Estimated by a model fitted to DFT

At the ML-estimated HSE06 level, N in an interstitial position next to Cu in an interstitial position (N_i–Cu_i) in gallium arsenide (GaAs) (remark: shallow levels aren't counted) shows a donor level (+/0) below Ec of 1.14 eV.
According to ML-estimated HSE06, a Ga vacancy next to a substitutional As impurity at the Sb site (V_Ga–As_Sb) in gallium antimonide (GaSb) (remark: shallow levels aren't counted) has a double acceptor level (−/2−) below Ec of 0.49 eV.
At the ML-predicted HSE06 level, a substitutional S impurity at the O site next to a substitutional C impurity at the O site (S_O–C_O) in monoclinic zirconia (remark: shallow levels aren't counted) shows a transition level (6+/4+) below Ec of 2.62 eV.
At the estimated HSE06 level, a substitutional S impurity at the O site next to a substitutional Cd impurity at the Si site (S_O–Cd_Si) in α-quartz silica (P3_221) (remark: shallow levels aren't counted) shows a triple donor level (3+/2+) below Ec of 7.15 eV.
According to ML-estimated HSE06, Sn on Si's site next to Ti on Si's site in beta-Si3N4 (P63/m) (remark: shallow levels aren't counted) has a triple acceptor level (2−/3−) below Ec of 1.15 eV.
According to estimated HSE06, Be on C's site next to Sb on Si's site in 4H-SiC (P63mc) (remark: shallow levels aren't counted) has an acceptor level (0/−) below Ec of 2.05 eV.
At the estimated HSE06 level, Cr in an interstitial position next to a Zn vacancy (Cr_i–V_Zn) in zinc oxide (ZnO) (remark: shallow levels aren't counted) shows a double donor level (2+/+) below Ec of 2.19 eV.
According to ML-predicted HSE06, K in an interstitial position next to a substitutional O impurity at the N site (K_i–O_N) in gallium nitride (GaN) (remark: shallow levels aren't counted) has a transition level (2+/0) below Ec of 0.16 eV.
At the estimated HSE06 level, Ga on O's site next to Se on O's site in MgO (Fm-3m) (remark: shallow levels aren't counted) shows a donor level (+/0) below Ec of 3.2 eV.